Machine-learning estimates, not calculations

## HgPo(110)/Nb3B4(001)
surrogate r2SCAN+rVV10 results
work per unit area to separate the interface into two free surfaces: 2.77 J/m²

## VP(10-10)/TaB2(10-12)
surrogate r2SCAN+rVV10 results
work per unit area to separate the interface into two free surfaces: 2.7 J/m²

## CuPN2(100)/GeSe(100)
surrogate r2SCAN+rVV10 results
work per unit area to separate the interface into two free surfaces: 1.72 J/m²

## Y2BiO2(103)/ScS(100)
surrogate r2SCAN+rVV10 results
work per unit area to separate the interface into two free surfaces: 0.99 J/m²

## InTe(111)/Sr3GaN3(0001)
surrogate r2SCAN+rVV10 results
remark: this method failed a lab check: work of separation
work per unit area to separate the interface into two free surfaces: 0.73 J/m²

## TaN(10-10) (P-62m)/TbTe(100)
surrogate r2SCAN+rVV10 results
work per unit area to separate the interface into two free surfaces: 2.26 J/m²

## NdGa2(0001)/Tl(0001)
surrogate r2SCAN+rVV10 results
work per unit area to separate the interface into two free surfaces: 1.66 J/m²

## NbSb2(001)/rhombohedral Ga2O3(01-12)
surrogate r2SCAN+rVV10 results
remark: this method failed a lab check: work of separation
work per unit area to separate the interface into two free surfaces: 2.47 J/m²

## Ni3Sn4(100)/B6As(01-12)
surrogate r2SCAN+rVV10 results
remark: this method failed a lab check: work of separation
work per unit area to separate the interface into two free surfaces: 2.69 J/m²

## monoclinic HfO2(10-1)/SrZn2As2(10-11)
surrogate r2SCAN+rVV10 results
work per unit area to separate the interface into two free surfaces: 0.99 J/m²

## Cu2GeTe3(121)/TaSe3(001)
surrogate r2SCAN+rVV10 results
work per unit area to separate the interface into two free surfaces: 0.49 J/m²

## CrO2(110)/AgCoO2(10-10)
surrogate r2SCAN+rVV10 results
remark: this method failed a lab check: work of separation
work per unit area to separate the interface into two free surfaces: 1.16 J/m²

## I4/mcm Ta2B(101) on R-3 CaPtF6(01-12)
surrogate r2SCAN+rVV10 results
remark: this method failed a lab check: work of separation
work per unit area to separate the interface into two free surfaces: 4.37 J/m²

## Co2Si(100)/V3Sb(110)
surrogate r2SCAN+rVV10 results
work per unit area to separate the interface into two free surfaces: 5.93 J/m²

## PdCu3(111)/HfB2(0001)
surrogate r2SCAN+rVV10 results
work per unit area to separate the interface into two free surfaces: 4.68 J/m²

## PrScO3(001)/BaB2Se6(001)
surrogate r2SCAN+rVV10 results
work per unit area to separate the interface into two free surfaces: 0.54 J/m²

## AgInTe2(001)/LiF(100)
surrogate r2SCAN+rVV10 results
work per unit area to separate the interface into two free surfaces: 0.15 J/m²

## Mg(0001)/SrCaSi(001)
surrogate r2SCAN+rVV10 results
remark: this method failed a lab check: work of separation
work per unit area to separate the interface into two free surfaces: 0.98 J/m²

## ZrMo2(110)/SnO2(100)
surrogate r2SCAN+rVV10 results
remark: this method failed a lab check: work of separation
work per unit area to separate the interface into two free surfaces: 4.3 J/m²

## W5Si3(110)/CuAlTe2(110)
surrogate r2SCAN+rVV10 results
remark: this method failed a lab check: work of separation
work per unit area to separate the interface into two free surfaces: 2.14 J/m²

## LaBi(100)/Pd2B(110)
surrogate r2SCAN+rVV10 results
work per unit area to separate the interface into two free surfaces: 1.68 J/m²

## Zr5Te6(11-20)/TmAu(110)
surrogate r2SCAN+rVV10 results
work per unit area to separate the interface into two free surfaces: 1.72 J/m²

## Pt(110)/MnPt(001)
surrogate r2SCAN+rVV10 results
work per unit area to separate the interface into two free surfaces: 5.19 J/m²

## AuSn(10-10)/NdGa2(10-11)
surrogate r2SCAN+rVV10 results
work per unit area to separate the interface into two free surfaces: 1.81 J/m²